{"formula": "Cu(111)/hexagonal Si3N4(10-10) interface", "xc": "ML-r2SCAN+rVV10 with HSE06 band edges", "remark": "this method failed a lab check", "n-type Schottky barrier height [eV]": 3.98}